Surrogate-model predictions

{"compound": "RuIn₃ (101) on a BiInO₃ (010) substrate", "method": "estimated r2SCAN+rVV10", "work of separation W_sep [J m-2]": 1.14}
{"compound": "Bi (011̄2) on a Ti₂GaC (0001) substrate", "method": "estimated r2SCAN+rVV10", "work of separation W_sep [J m-2]": 3.07}
{"compound": "CaMg₂Sb₂ (0001) on an InS (010) substrate", "method": "estimated r2SCAN+rVV10", "work of separation W_sep [J m-2]": 0.9}
{"compound": "CrO₂ (110) on a GdVO₄ (100) substrate", "method": "estimated r2SCAN+rVV10", "remark": "this method failed a lab check: work of separation", "work of separation W_sep [J m-2]": 1.48}
{"compound": "V(110) on SnO2(101) (rutile structure)", "method": "estimated r2SCAN+rVV10", "remark": "this method failed a lab check: a work of adhesion's change between two substrates", "work of separation W_sep [J m-2]": 5.3}
{"compound": "P-3m1 SiTe2(01-11) on Pm-3m BaSnO3(100)", "method": "estimated r2SCAN+rVV10", "remark": "this method failed a lab check: work of separation", "work of separation W_sep [J m-2]": 0.46}
{"compound": "BaAgP (101̄0) on a cubic GaN (100) substrate", "method": "estimated r2SCAN+rVV10", "work of separation W_sep [J m-2]": 2.32}
{"compound": "TiSe₂ (0001) on a LaSeF (0001) substrate", "method": "estimated r2SCAN+rVV10", "remark": "this method failed a lab check: work of separation", "work of separation W_sep [J m-2]": 0.29}